# Predictions of a model fitted to DFT (not calculations)

Calculations on tetragonal intermetallic LaScCu₂ in P4/mmm with ML-r²SCAN yield a transverse elastic wave velocity v_t of 2.10 km/s.